At the ML-r2SCAN+rVV10 level, CuNiCoSe$_3$ (space group No. 11) shows a Drude plasma energy ħΩ_p of 2.13 eV.
At the ML-r2SCAN level, Ba$_2$Mg$_{18}$InAg$_3$ (space group No. 15) shows a Drude plasma energy ħΩ_p of 3.25 eV.